Estimated by a model fitted to DFT

monoclinic hafnium(IV) oxide (space group P21/c, monoclinic), pair made of In replacing Hf and Ni at an interstitial site (In_Hf–Ni_i) by estimated hybrid DFT (HSE06) (remark: shallow levels aren't counted) => transition level above valence band (-1/-2) 5.4 eV